Predictions of a model fitted to DFT for known or invented materials (not simulated directly).

- Cs4K2Zn2O5 (space group P21/c): ML-r2SCAN meta-GGA cohesive energy 3.1 eV/atom
- V2MoCo9 (space group P2221): ML-r2SCAN meta-GGA Poisson ratio 0.27
- Ca2SnO3 (space group P-3m1): ML-r2SCAN meta-GGA predicted least direct gap slope with log volume 2.2 eV
- ZnBeTe2 (space group Pmn21), N on Te's site, in the growth that favours it most: ML-r²SCAN+rVV10 with HSE06 band edges (remark: further charges may be stable) formation energy with Fermi level at valence band top (charge -1) 3.3 eV
- ScZn5N4 (space group C2/m): ML-r2SCAN meta-GGA interband ε2 (0.5 eV) 4.4
- Ru3GaGe2 (space group P-3m1): ML-r2SCAN meta-GGA cohesive energy with spin-orbit coupling 5.1 eV/atom
- Co2VO5 (space group Cc): ML-r²SCAN+U distance to the next valence band of its spin 0.04 eV
- BaAgCu2Al (space group Imm2): ML-r2SCAN meta-GGA rms Fermi velocity 6.3 ×10⁵ m/s